Estimated by a model fitted to DFT

formula  case  method  result
litharge-type SnO  diffusing I interstitials in the -1 charge state  ML-predicted r2SCAN  migration barrier 0.39 eV
baddeleyite-type HfO2  nearest-neighbor pair of silicon at a hafnium site and a boron atom occupying a hafnium site  surrogate HSE06  binding energy associated with B_Hf(0) + Si_Hf(+1) → B_Hf–Si_Hf(+1) 1.21 eV